Formula & Theory & Electron Schottky barrier [eV] \\
\hline
Zr(0001) on NaTaO3(001) (orthorhombic perovskite structure) & ML-r²SCAN+rVV10 with HSE06 band edges & 0.0 \\
Ru (0001) on a GaPO4 (01−12) (berlinite type) substrate & ML-r²SCAN+rVV10 with HSE06 band edges & 2.6 \\